crystal, symmetry, method, ε″(633 nm)
Hf5Cu4PtRh, P-3m1, ML-r2SCAN meta-GGA, 15.4